Within ML-r2SCAN, Ru with Sn in solid solution (850 K) is found to have a free energy of segregation to grain boundaries of -0.7 eV.